According to ML-r2SCAN+rVV10, PbS$_3$V (space group Pnma) has a formation enthalpy of -0.84 eV atom⁻¹.
According to ML-r2SCAN, CuZrB4 (space group Pbam) has a modulus of rigidity (G) of 149 GPa.